Approximate values from a learned model for materials that may not exist (not calculations):

an ML model of a dielectric-dependent hybrid with spin–orbit coupling predicts that KTaO3/LaScO3 on LaAl0.75Lu0.25O3(001) (remark: this method failed a lab check) has a conduction-band offset (LaScO3 minus KTaO3) of 2.65 eV.

ML-r2SCAN with HSE06's shift predicts that a-(HfO2)0.98(La2O3)0.02 (remark: a learned potential made the glass; this method failed a lab check) has an estimated Tauc bandgap Eg of 5.48 eV.